Values estimated by a neural network for real and hypothetical materials (not first-principles results):

Crystal & Symmetry & Case & Method & Remark & Result \\
\hline
Ti5B4S3 & P-6m2 & (10-10) surface & an ML model of the study of adsorption in HSE06+D4 (starting from r2SCAN's structures) & - & E$_{ads}$(H) from HSE06+D4 -1.2 eV \\
CeGaSn$_{2}$ & P4/mmm & - & ML-r2SCAN, quasi-harmonic to first order & - & α$_{V}$/3 at 300 K (r2SCAN) 17 ×10⁻⁶ K⁻¹ \\
Ra$_{2}$Sr$_{3}$Cd$_{3}$Br$_{16}$ & P$\bar{1}$ & - & ML-r2SCAN+rVV10 & - & effective mass (holes) 5 m0 \\
Ca$_{5}$Ge$_{3}$–Si(110) interface, with interfacial Pd & - & - & ML-r2SCAN meta-GGA & - & energy per unit interface area 0.0 J/m2 \\
GaGeAsS & P3m1 & - & ML-r2SCAN+rVV10 & - & rigidity modulus 23 GPa \\
LiBeInCl$_{6}$ & C2/c & - & ML-r2SCAN+rVV10 & without LO-TO splitting & maximum zone-center phonon frequency (no LO-TO splitting) 614 cm^-1 \\
Ba$_{2}$ScInTeSe$_{4}$ & Cmc2$_{1}$ & - & ML-r2SCAN+rVV10 & - & predicted band-gap energy 1.3 eV \\
crystalline Nb$_{3}$Ta/a-HfSiO$_{4}$, with 2 interfacial O atoms per nm² & - & - & ML-r2SCAN meta-GGA & a learned potential made the glass & ideal work of separation with unrelaxed surfaces 2.0 J/m2 \\
ZnPt$_{5}$Cu$_{2}$ & I4/mmm & - & ML-r2SCAN meta-GGA & - & rigidity modulus 73 GPa \\
AgCoF$_{5}$ & C2/c & - & ML-HSE06 hybrid DFT & - & electronic part of the relative permittivity (ε$_{el}$) 3.1 \\
Fe$_{2}$GeSbO$_{6}$ & Cm & - & ML-r2SCAN+U & - & ΔE$_{f}$ -1.6 eV per atom \\
AgHg$_{2}$GaS$_{4}$ & I$\bar{4}$2m & Rh in an interstitial position (Rh$_{i}$) & ML-HSE06 hybrid DFT & further charges may be stable & (1+/0) donor level above the valence band 1.0 eV \\
LuFeNiGe$_{2}$ & I$\bar{4}$m2 & - & ML-DFT (PBEsol) & - & rigidity modulus 63 GPa \\
amorphous Sn53Zn29Si18 oxide & - & - & ML-r2SCAN+rVV10 & a learned potential made the glass & mass per unit volume 5.6 g/cm³ \\
β-(Al$_{x}$Ga$_{1-x}$)$_{2}$O$_{3}$ (x = 0.75)/β-Al$_{0.25}$In$_{0.25}$Ga$_{1.5}$O$_{3}$ (substrate: β-Al$_{0.5}$In$_{0.25}$Ga$_{1.25}$O$_{3}$(001)) & - & - & an ML model of a dielectric-dependent hybrid+SOC & this method failed a lab check & barrier height for electrons going from β-Al$_{1.5}$Ga$_{0.5}$O$_{3}$ to β-Al$_{0.25}$In$_{0.25}$Ga$_{1.5}$O$_{3}$ -1.2 eV \\
Cu(001) on Sr-ended SrZrO3(101) (orthorhombic perovskite structure) & - & - & ML-r2SCAN+rVV10 with HSE06 band edges & - & n-type Schottky barrier 1.8 eV \\